Surrogate-model predictions

Within surrogate HSE06, the nearest-neighbour configuration of a single Nb atom replacing C and the F-on-C substitution in 4H-SiC is found to have a binding energy (positive if they attract) (Fermi level at the conduction band's bottom) of 1.98 eV.
The N_P-Ti_In pair in zinc-blende InP was studied in ML-estimated HSE06, where its defect-pair binding energy for N_P(0) + Ti_In(0) → N_P–Ti_In(0) equals 0.13 eV.
Within ML-estimated HSE06, Y in place of one In atom next to a vacant Ga site in crystalline InGaZnO4, with Ga and Zn ordered in rows is found to have a binding energy (positive if they attract) (Y_In(+1) + v_Ga(0) → Y_In–v_Ga(+1)) of 0.8 eV.
The Cd-on-Ga substitution as a nearest neighbour of Cd substituting for Ga in zinc-blende GaAs was studied in surrogate HSE06 (remark: shallow levels aren't counted), where its transition level for -1/-2 relative to the VBM equals 0.3 eV.
Within ML-predicted HSE06, the nearest-neighbour configuration of Ti substituting for Hf and As at a site normally held by Hf in o-HfO2 in Pca21 (remark: shallow levels aren't counted) is found to have a +2/+1 level relative to the VBM of 0.48 eV.
Within ML-HSE06, zinc substituting for gallium beside aluminum at an indium site in CuAu-I ordered InGaAs2 in P-4m2 (an ordered alloy) is found to have a binding energy for Al_In(0) + Zn_Ga(-1) → Al_In–Zn_Ga(-1) of -0.01 eV.
Within ML-predicted r2SCAN, interstitial cobalt diffusion in GeO2 in P3121 (α-quartz, charge +3) is found to have an energy barrier for diffusion (excluding formation) of 0.62 eV.
Interstitial Ti diffusion in Si in Fd-3m (diamond-cubic, charge +2) was studied in ML-estimated r2SCAN, where its migration barrier equals 1.61 eV.
Within surrogate HSE06, Be on the Si sublattice next to the P_Zr substitutional defect in zircon, ZrSiO4 (remark: shallow levels aren't counted) is found to have a charge transition level (+1/0) below the conduction band minimum of 5.14 eV.
Interstitial Br diffusion in CdTe in F-43m (zinc-blende, charge +1) was studied in surrogate r2SCAN, where its migration barrier equals 0.61 eV.
The nearest-neighbour configuration of one C atom in place of a host Ga atom and the F-on-N substitution in wurtzite GaN was studied in ML-estimated HSE06 (remark: shallow levels aren't counted), where its +3/+1 level below the conduction band minimum equals 1.22 eV.
Interstitial H, q = -1 in LiTaO3 (rhombohedral) was studied in ML-predicted r2SCAN, where its migration barrier equals 0.76 eV.
Substitutional germanium on the silicon sublattice next to interstitial lithium in α-quartz SiO2 was studied in ML-estimated HSE06, where its defect-pair binding energy for Ge_Si(0) + Li_i(-1) → Ge_Si–Li_i(-1) equals 2.65 eV.
Within ML-predicted HSE06, a single K atom replacing Ga adjacent to one Be atom in place of a host Ga atom in beta-Ga2O3 (remark: shallow levels aren't counted) is found to have a ε(0/-1) − E_V of 1.38 eV.
Within surrogate r2SCAN, interstitial As atoms with charge +1 in Y2O3 in Ia-3 (bixbyite) is found to have a migration barrier of 1.04 eV.
Within ML-HSE06, Nb on the Al site next to Zr on the Al site in α-Al2O3 is found to have a binding energy (positive if they attract) (Nb_Al(0) + Zr_Al(0) → Nb_Al–Zr_Al(0)) of 1.24 eV.
Within surrogate HSE06, substitutional Be on the Ti site adjacent to an interstitial Mn atom in anatase TiO2 in I41/amd is found to have a binding energy (positive if they attract) (Be_Ti(-2) + Mn_i(+7) → Be_Ti–Mn_i(+5)) of 3.13 eV.
I on O's site next to Re on La's site in A-La2O3 was studied in estimated HSE06, where its binding energy of the +3 complex equals 0.65 eV.
The V_N-V_N pair in β-Si3N4 was studied in estimated HSE06 (remark: shallow levels aren't counted), where its energy of the -1/-2 transition below the conduction band bottom equals 2.3 eV.
Within ML-HSE06, manganese on the indium site paired with zirconium in place of one indium atom in bixbyite In2O3 in Ia-3 (remark: shallow levels aren't counted) is found to have a ε(+3/+2) referenced to the valence band edge of 0.2 eV.
C occupying one Sn site directly beside the Sn interstitial in rutile SnO2 in P42/mnm was studied in ML-estimated HSE06 (remark: shallow levels aren't counted), where its CBM-referenced depth of ε(+2/+1) equals 0.5 eV.
A single Lu atom replacing W as a nearest neighbour of a single N atom replacing Se in bulk 2H-WSe2 was studied in estimated HSE06, where its binding energy associated with Lu_W(0) + N_Se(0) → Lu_W–N_Se(0) equals 0.79 eV.
Within surrogate HSE06, Ag on Al's site next to Ga on Al's site in wurtzite AlN is found to have a pair binding energy (Ag_Al(-1) + Ga_Al(0) → Ag_Al–Ga_Al(-1)) of 0.02 eV.
A nearest-neighbor pair of a Ni atom at an interstitial site and substitutional Sn on the W sublattice in 2H-WS2 in P63/mmc was studied in surrogate HSE06, where its complex binding energy with E_F at the conduction band's bottom equals 0.35 eV.
Substitutional Hf on the B sublattice paired with Se on the As site in cubic BAs was studied in ML-estimated HSE06, where its binding energy (positive if they attract) (Fermi level at mid-gap) equals -0.31 eV.
One F atom in an interstitial position next to N at a site normally held by O in wurtzite ZnO was studied in estimated HSE06 (remark: shallow levels aren't counted), where its location of ε(0/-1) above the valence band edge equals 1.38 eV.
One Ta atom in place of a host Zr atom and the P_Zr substitutional defect on neighbouring sites in monoclinic ZrO2 was studied in ML-HSE06, where its stabilization energy of the pair in P_Zr(-2) + Ta_Zr(0) → P_Zr–Ta_Zr(-2) equals 0.62 eV.
A nearest-neighbor pair of a La_Si substitution and As on the O site in orthorhombic Si2N2O was studied in estimated HSE06 (remark: shallow levels aren't counted), where its 0/-1 thermodynamic level (from VBM) equals 2.82 eV.
Within estimated HSE06, K on Zn's site next to P on Te's site in ZnTe in F-43m (remark: shallow levels aren't counted) is found to have a depth of the -1/-2 level below the CBM of 1.66 eV.
Within ML-estimated HSE06, the 0 state of Hf(Be) diffusing via V(Be) in wurtzite BeO is found to have a long-range migration barrier of 2.51 eV.
Within ML-estimated HSE06, Mg on Zn's site next to interstitial F in zinc-blende ZnS in F-43m is found to have a binding energy evaluated at mid-gap of 0.32 eV.
Vacancy-assisted Bi on N sites (with V_N) in WC-type TaN was studied in estimated r2SCAN, where its migration barrier equals 5.26 eV.